ML estimates for real and hypothetical materials

We ran ML-r²SCAN+rVV10 with HSE06 band edges on ML tungsten disulfide contacted by molybdenum(110) (remark: this method failed a lab check) and found that its E$_{c}$ − E$_{F}$ at the interface is 0.75 eV.

When ML antimony telluride contacted by silver(111) is calculated with ML-r²SCAN+rVV10 with HSE06 band edges (remark: this method failed a lab check), the E$_{c}$ − E$_{F}$ at the interface is -0.32 eV.

We ran ML-r²SCAN+rVV10 with HSE06 band edges on ML WSSe (Se side down) contacted by iron(110) (remark: this method failed a lab check) and found that its E$_{c}$ − E$_{F}$ at the interface is 0.94 eV.

We ran ML-r²SCAN+rVV10 with HSE06 band edges on ML MoSSe (S side down) contacted by iridium oxide (110) (remark: this method failed a lab check) and found that its E$_{c}$ − E$_{F}$ at the interface is 1.15 eV.

When ML MoSSe (S side down) contacted by vanadium diselenide is calculated with ML-r²SCAN+rVV10 with HSE06 band edges (remark: this method failed a lab check), the E$_{c}$ − E$_{F}$ at the interface is 0.77 eV.

When ML molybdenum ditelluride contacted by hafnium ditelluride is calculated with ML-r²SCAN+rVV10 with HSE06 band edges (remark: this method failed a lab check), the E$_{c}$ − E$_{F}$ at the interface is 1.10 eV.

When ML tin diselenide contacted by Ti$_{3}$C$_{2}$Cl$_{2}$ is calculated with ML-r²SCAN+rVV10 with HSE06 band edges (remark: this method failed a lab check), the E$_{c}$ − E$_{F}$ at the interface is 0.19 eV.

When monolayer ZrS3 on Mo(110) is calculated with ML-r²SCAN+rVV10 with HSE06 band edges (remark: this method failed a lab check), the E$_{c}$ − E$_{F}$ at the interface is -0.04 eV.

We ran ML-r²SCAN+rVV10 with HSE06 band edges on ML tin monosulfide contacted by indium(001) (remark: this method failed a lab check) and found that its E$_{c}$ − E$_{F}$ at the interface is 0.81 eV.

We ran ML-r²SCAN+rVV10 with HSE06 band edges on monolayer InSe on TaN(110) (remark: this method failed a lab check) and found that its E$_{c}$ − E$_{F}$ at the interface is 0.99 eV.

When ML bismuth oxychloride contacted by gold(110) is calculated with ML-r²SCAN+rVV10 with HSE06 band edges (remark: this method failed a lab check), the E$_{c}$ − E$_{F}$ at the interface is -0.09 eV.

We ran ML-r²SCAN+rVV10 with HSE06 band edges on ML molybdenum disulfide contacted by indium(101) (remark: this method failed a lab check) and found that its E$_{c}$ − E$_{F}$ at the interface is 0.24 eV.

We ran ML-r²SCAN+rVV10 with HSE06 band edges on ML bismuth telluride contacted by Pt$_{3}$Sn(111) (remark: this method failed a lab check) and found that its E$_{c}$ − E$_{F}$ at the interface is -0.49 eV.

We ran ML-r²SCAN+rVV10 with HSE06 band edges on ML tungsten disulfide contacted by tantalum(111) (remark: this method failed a lab check) and found that its E$_{c}$ − E$_{F}$ at the interface is 0.62 eV.

We ran ML-r²SCAN+rVV10 with HSE06 band edges on ML gallium selenide contacted by niobium(110) (remark: this method failed a lab check) and found that its E$_{c}$ − E$_{F}$ at the interface is 1.47 eV.

When ML tin monosulfide contacted by AuIn$_{2}$(111) is calculated with ML-r²SCAN+rVV10 with HSE06 band edges (remark: this method failed a lab check), the E$_{c}$ − E$_{F}$ at the interface is 0.83 eV.

When ML molybdenum diselenide contacted by platinum(100) is calculated with ML-r²SCAN+rVV10 with HSE06 band edges (remark: this method failed a lab check), the E$_{c}$ − E$_{F}$ at the interface is 0.99 eV.

We ran ML-r²SCAN+rVV10 with HSE06 band edges on ML bismuth oxybromide contacted by zirconium silicon selenide (remark: this method failed a lab check) and found that its E$_{c}$ − E$_{F}$ at the interface is 0.06 eV.

We ran ML-r²SCAN+rVV10 with HSE06 band edges on monolayer SnS on Bi(01-12) (remark: this method failed a lab check) and found that its E$_{c}$ − E$_{F}$ at the interface is 1.01 eV.

We ran ML-r²SCAN+rVV10 with HSE06 band edges on ML tin selenide contacted by platinum(111) (remark: this method failed a lab check) and found that its E$_{c}$ − E$_{F}$ at the interface is 0.87 eV.

When monolayer HfSe2 on NbS2 is calculated with ML-r²SCAN+rVV10 with HSE06 band edges (remark: this method failed a lab check), the E$_{c}$ − E$_{F}$ at the interface is 1.19 eV.

We ran ML-r²SCAN+rVV10 with HSE06 band edges on ML tungsten diselenide contacted by chromium(110) (remark: this method failed a lab check) and found that its E$_{c}$ − E$_{F}$ at the interface is 0.79 eV.

When ML bismuth oxychloride contacted by tin(101) is calculated with ML-r²SCAN+rVV10 with HSE06 band edges (remark: this method failed a lab check), the E$_{c}$ − E$_{F}$ at the interface is -0.25 eV.

When monolayer WSSe (S side down) on Al(100) is calculated with ML-r²SCAN+rVV10 with HSE06 band edges (remark: this method failed a lab check), the E$_{c}$ − E$_{F}$ at the interface is 0.51 eV.